Machine-learning estimates, not calculations

crystal & symmetry & system & method & remark & result \\
\hline
HfZrO4 & Pc & interstitial K in the first coordination shell of the Si_Zr substitutional defect, an ordered alloy & ML-estimated HSE06 & - & energy gain upon Si_Zr(-1) + K_i(+1) → Si_Zr–K_i(0) 0.86 eV \\
zinc-blende GaAs & - & Sb_Ga-N_i pair & ML-predicted HSE06 & - & binding energy evaluated at mid-gap 0.95 eV \\
rutile TiO2 & P42/mnm & O interstitial beside a C_Ti substitution & ML-HSE06 & shallow levels aren't counted & distance of the +2/+1 level below the conduction band 2.69 eV \\
wurtzite AlN & - & complex of an O_N substitution and interstitial Li & ML-HSE06 & - & defect-pair binding energy for O_N(-1) + Li_i(+1) → O_N–Li_i(0) 1.38 eV \\
molybdenite (MoS2) & P63/mmc & first-neighbour pair formed by Na on the Mo sublattice and substitutional Mg on the Mo site & ML-predicted HSE06 & - & binding energy when E_F lies at the conduction band's bottom -1.29 eV \\
tetragonal GeO2 & - & S on O's site next to a vacancy of Ge & ML-HSE06 & - & energy gain upon S_O(+4) + v_Ge(0) → S_O–v_Ge(+4) 7.33 eV \\
ZnS & F-43m & Y on interstitial sites in the +3 charge state, zinc-blende & estimated r2SCAN & - & long-range migration barrier 1.45 eV \\
rutile SnO2 & - & 1NN complex of W at a site normally held by Sn with Mg on the Sn sublattice & ML-estimated HSE06 & - & neutral-state association energy 5.04 eV \\
SiC & - & substitutional Bi on the C sublattice diffusing with a C vacancy, q = 0, 3C & ML-r2SCAN & - & migration barrier 5.73 eV \\
monoclinic ZrO2 & - & Be_Zr-In_Zr pair & ML-predicted HSE06 & shallow levels aren't counted & +1/0 thermodynamic level (from VBM) 0.72 eV \\
rhombohedral LaAlO3 & R-3c & first-neighbour pair formed by Sn on the La sublattice and P occupying one La site & ML-estimated HSE06 & shallow levels aren't counted & thermodynamic charge transition level (-1/-3) from the valence band 4.2 eV \\
zinc-blende CdTe & F-43m & Mg on Cd's site next to interstitial Li & estimated HSE06 & - & binding energy (positive if they attract) (between neutral defects) 0.02 eV \\
monoclinic HfO2 & P21/c & first-neighbour pair formed by one Re atom in place of a host Hf atom and an interstitial Cr atom & surrogate HSE06 & - & binding energy (positive if they attract) (between neutral defects) 0.89 eV \\
CuAu-I ordered InGaAs2 & P-4m2 & complex of Nb on the In sublattice and Be occupying one In site at nearest-neighbour separation, an ordered alloy & ML-HSE06 & - & binding energy (positive if they attract) (Be_In(-1) + Nb_In(0) → Be_In–Nb_In(-1)) 0.05 eV \\
ZnTe & F-43m & Co interstitial [+1], zinc-blende & estimated r2SCAN & - & migration barrier 0.49 eV \\
crystalline InGaZnO4, with Ga and Zn ordered in rows & - & Sn on Zn's site next to Ti on In's site & estimated HSE06 & shallow levels aren't counted & +3/+2 ionization level above the VBM 2.77 eV \\